Rough figures, taken from calculations and perturbed at random.

Method: approximate HSE06 hybrid DFT; property: Eb for neutral defects (> 0 is attractive); structure: the Na–vacancy complex (Na_{Ca}–V_{F}) in cubic CaF₂; value: about 7.41 eV.
Going by approximate HSE06 hybrid DFT, the metastable (1−/2−) defect level below the bottom of the conduction band for the Sc–Sc complex (Sc_{Hf}–Sc_{Hf}) in baddeleyite-type HfO₂ should be 4.63 eV.
What does approximate HSE06 hybrid DFT give for the Eb for Sc_{Hf}′ + Liᵢ• → (Sc_{Hf}–Liᵢ)× (> 0 is attractive) of the Sc–Li complex (Sc_{Hf}–Liᵢ) in monoclinic HfO₂? about 0.55 eV.
Density functional theory with approximate r2SCAN meta-GGA puts the migration barrier height along [0 0 1] for migration of the Si interstitial in rutile TiO₂ (P4₂/mnm, net charge +4) at about 0.14 eV.
Approximate r2SCAN with HSE06 band edges puts the φBn for the AuZn/InGaP₂(001) contact (remark: this method failed its lab check) at 1.1 eV.
The predicted valence-band edge of the bottom layer above that of the top layer for a LaOCl/Sb₂Te₃ van der Waals heterostructure (remark: this method failed a lab check: barrier for holes), using approximate r2SCAN+rVV10 with HSE06 band edges, is 2.69 eV.
When Ba on Hf's site next to interstitial Cu in monoclinic HfO2 (P21/c) is treated with approximate r2SCAN meta-GGA, the metastable (1−/2−) defect level above the top of the valence band is 4.5 eV.
With exchange and correlation described by approximate PBE0, the (3−/4−) defect level above the top of the valence band for the Mg–Si complex (Mg_{Hf}–Si_{Hf}) in o-HfO₂ (Pca2₁) (remark: some electrons of Mg_Hf–Si_Hf(-4) may be the host's own; Mg_Hf–Si_Hf(-4) may not be converged) is 5.9 eV.
Using approximate r2SCAN meta-GGA, we find that the solute-vacancy binding energy (positive = attractive) for Cu migration by the vacancy mechanism in Ni (Fm-3m, fcc, on Ni's site, paired with a vacancy of Ni) is 0.1 eV.
If approximate HSE06 hybrid DFT is used for interstitial Cl at the Si₀.₇₅Ge₀.₂₅/Si(110) interface (1.19·10¹⁴ at./cm²) (remark: the alloy is an ordered stand-in), the resulting energy of an interstitial at the interface relative to the main interface site is -0.05 eV.
The dopant energy at the interface relative to that in bulk In₀.₅Al₀.₅P for zinc incorporated on aluminum, gallium or indium sites at the interface between In₀.₅Al₀.₅P and the In₀.₅Ga₀.₅P(001) substrate (1.55·10¹⁴ at./cm²), according to approximate r2SCAN meta-GGA, is -0.19 eV.
According to approximate r2SCAN (Ansatz, on a learned potential's structure, mesh ang: 32), the segregation energy per defect for a Σ27(552) grain boundary in Mo, second form, with its roomy atom taken out equals -0.36 eV.
System: interstitial Li at the GaP/Si(001) interface (1.69·10¹⁴ at./cm²); functional: approximate HSE06 hybrid DFT; dopant energy at the interface relative to that in bulk GaP: about -0.38 eV.
The approximate r2SCAN meta-GGA segregation energy from bulk Si for Sb_Ge or Sb_Si at the Si₀.₇₅Ge₀.₂₅/Si(001) interface (0.84·10¹⁴ at./cm²) (remark: the alloy is an ordered stand-in) is about -0.05 eV.
Approximate r2SCAN meta-GGA predicts the migration barrier in all three dimensions for diffusion of N-site P via N vacancies in zinc-blende BN (F4̄3m, singly positive) to be about 7.35 eV.
Q: What is the approximate HSE06 hybrid DFT Eb for neutral defects (> 0 is attractive) for the C–vacancy complex (C_{O}–V_{O}) in c-In₂O₃? A: about 1.66 eV.
